None of the values below was calculated or measured; each is a machine-learned estimate of what the named method would yield. Some random noise has been added.

Estimated relaxed work of adhesion for the AgMg(110)/ilmenite-type ZnTiO3(0001) interface after the addition of a sheet density of 6.8e14 F atoms per cm² (remark: this method failed a lab check: a work of adhesion's change between two substrates) (ML-r2SCAN+rVV10): 1.4 J/m2.
Within ML-r2SCAN, the bulk-to-interface segregation energy for a single Sc interstitial at an interface site in the TaPt2/Si(001) stack (remark: an idealized interface) comes to -2.9 eV.
This section concerns Ni(001) on TiO2-ended cubic perovskite-type BaTiO3(001) with a sheet density of 8.8e14 Si atoms per cm² between them (remark: this method failed a lab check: a work of adhesion's change between two substrates), whose film-substrate work of separation (including relaxation, with the impurity remaining on the surface where it is more stable) in ML-r2SCAN+rVV10 is 2.2 J/m2.
Turning to a layer of Ir(111) on a substrate of OsB2(110) (ruthenium diboride structure) with 6.0e14 Mn atoms per square centimetre sandwiched between them (remark: not checked against measurements), the ML-r2SCAN interfacial work of separation (both surfaces relaxed, impurity retained by the one that binds it more strongly) amounts to 3.6 J/m2.
Evaluating the binding energy (cost of moving the two defects far apart, all species neutral) for Li on a host lattice site next to a single N interstitial in silicon with ML-HSE06 gives 2.3 eV.
ML-r2SCAN puts the relaxed work of separation for the W(110)-on-MoN(10-11) (δ-MoN structure) interface carrying 11.6 atoms/nm² of S (remark: not checked against measurements) at 1.1 J/m2.
The predicted work of separation for VB(101) (CrB structure) covered first with F at a coverage of 3/4 ML and then with NiAl(110) (remark: this method has passed no lab check, and failed one on pairs that react), using ML-r2SCAN+rVV10, is 1.0 J/m2.
With ML-HSE06, the neutral complex binding energy for one In atom in place of a host Sn atom and interstitial Zr side by side in SnO (P4/nmm) is 1.10 eV.
The predicted binding energy (energy released when two neutral defects form a neutral pair) for a single Pd atom replacing Si in the first coordination shell of Ga substituting for Si in SiGe, ordered as zinc blende (the real alloy is random), using ML-HSE06, is 0.3 eV.
The ML-r2SCAN value of the dopant segregation energy for N at an interstitial site at the interface of SiGe(110) with an overlayer of Ca5Ge3 (relaxed from COD 1525750) (remark: an idealized interface) is -2.4 eV.
The predicted pair binding energy (energy of the isolated neutral defects minus that of the neutral pair) for substitutional Hf next to one Cr atom in an interstitial position in diamond, using ML-HSE06, is about 2.9 eV.
ML-r2SCAN puts the segregation energy per atom (most stable interface position minus a position inside the semiconductor) for the LaSi (FeB type)/SiGe(001) heterointerface hosting Sn at a site normally held by Si (remark: an idealized interface) at about -0.8 eV.
The ML-r2SCAN+rVV10 prediction for the relaxed work of separation (impurity left on the energetically preferred surface) of the Cu(001)/molybdenum disilicide-type MoSi2(001) junction incorporating 3.9e14 B atoms per square centimetre (remark: this method has passed no lab check, and failed one on pairs that react) is 3.15 J/m².
